Estimates from a network trained on simulations for known or invented materials (not simulated directly)

Within ML-r2SCAN, LiSnO(PO4) (space group #2) (at 300 K) is found to have a median lifetime (heat carriers) of 7.1 ps.
Hf3GeSe3Si2 (space group #189) was studied in ML-r2SCAN, where its resistivity times mean free path along worst axis equals 147 ×10⁻¹⁶ Ω m².
CuMgNiCoSe4 (space group #129) was studied in ML-r2SCAN+rVV10, where its lead of parallel spins over the best other order equals -31 meV per magnetic atom.
IrNiLi (space group #12) was studied in ML-r2SCAN, where its rms Fermi velocity equals 3.64 ×10⁵ m/s.
Within ML-r2SCAN shifted to the HSE06 gap, Li2V2(P2O7)3 (space group #176) is found to have an onset of direct absorption at 10 per μm of 3.01 eV.
Within ML-r2SCAN+rVV10, Te0.59Ta0.31La0.1O2.1 glass (remark: a learned potential made the glass) is found to have a mean bond length of 2.049 Å.
Within ML-r2SCAN+rVV10 with HSE06 band edges, a film of tetragonal HfO2 (001) on tetragonal Zn3P2 (001) is found to have a conduction offset (film less substrate) of 0.43 eV.
Within ML-r2SCAN, La3CrAs5 (space group P63/mcm) is found to have an interband ε2 (5 eV) of 10.0.
Within ML-r2SCAN, a neutral vacant B site (Va(B)) in LiEu4B3N6 (space group #229) (B-rich) is found to have a change of net moment of -3.37 μB.
CsRbHo6S10 (space group P-42m) was studied in ML-r2SCAN+rVV10, where its formation energy with spin-orbit coupling equals -2.30 eV/atom.
CaGeSe2 (space group Pmc21) was studied in ML-HSE06, where its predicted band gap with spin-orbit coupling equals 0.98 eV.
Within ML-r2SCAN, FeHf2 (space group #140) is found to have an interband ε2 (3 eV) of 16.3.
InSn2BiSb (space group Pmn21) was studied in ML-r2SCAN+rVV10, where its interband ε2 (3 eV) equals 10.7.
Within ML-r2SCAN shifted to the HSE06 gap, thiospinel MnCo2S4 is found to have a refractive index at long wavelengths of 3.23.
KLi2RhF6 (space group P-3m1) was studied in ML-r2SCAN shifted to the HSE06 gap, where its predicted onset above band gap equals 0.133 eV.
Mg9Nb3Pd4Rh8 (space group P6/mmm) was studied in ML-r2SCAN, where its colour CIELAB (L*) equals 80.2.